Estimated by a model fitted to DFT

Within ML-HSE06, Ca on Hf's site next to Li on Hf's site in monoclinic HfO2 is found to have a charge-conserving binding energy for Ca_Hf(-2) + Li_Hf(-1) → Ca_Hf–Li_Hf(-3) of 0.52 eV.

Within estimated HSE06, a Be_Si substitution paired with a Ni interstitial in silicon (remark: shallow levels aren't counted) is found to have a -1/-2 thermodynamic level (from VBM) of 0.84 eV.

A nearest-neighbor pair of interstitial carbon and substitutional zirconium on the silicon sublattice in α-quartz SiO2 was studied in estimated HSE06 (remark: shallow levels aren't counted), where its transition level above valence band (+2/+1) equals 2.13 eV.

A magnesium atom occupying a silicon lattice site next to the vanadium interstitial in 4H-silicon carbide was studied in estimated HSE, where its complex binding energy for (Mg_Si–vanadium_i)^1- from Mg_Si^2- + vanadium_i^1+ (> 0 is attractive) equals 1.89 eV.

Within ML-HSE06, Ta on Ga's site next to interstitial F in hexagonal GaN is found to have a binding energy (positive if they attract) (Ta_Ga(+2) + F_i(-1) → Ta_Ga–F_i(+1)) of 1.32 eV.